Approximate values from a learned model for possibly hypothetical materials:

KTl6Cd2Br2Cl9 (P1) by ML-HSE06 hybrid DFT → estimated VBM–CBM gap 3.62 eV
RbAlP2O7 (P-1) by ML-r2SCAN meta-GGA (remark: without LO-TO splitting) → maximum zone-center phonon frequency (no LO-TO splitting) 1241 1/cm
amorphous Al30.1Ba12.3O57.5 by ML-r2SCAN meta-GGA (remark: a learned potential made the glass) → zero-frequency dielectric constant 10.3
Hg in Al at 650 K by ML-r2SCAN meta-GGA → free energy of solute segregation to grain boundaries -0.43 eV
Rb2Y2Se3 (R-3m, rhombohedral) by ML-r²SCAN+rVV10 → bulk modulus K 24.1 GPa
ScMgSb (P4/nmm) by ML-r²SCAN+rVV10 → modulus of rigidity 34.3 GPa
SrTi0.75Hf0.25O3/Na0.5K0.5NbO3 heterojunction, coherently strained to (001)-oriented La0.5Y0.5ScO3 by an ML model of a dielectric-dependent hybrid + SOC (remark: this method failed a lab check) → hole barrier from SrHf0.25Ti0.75O3 into K0.5Na0.5NbO3 -0.08 eV
Sr2V2O7 (C2/c, monoclinic) by ML-HSE06 hybrid DFT → formation energy -2.87 eV/atom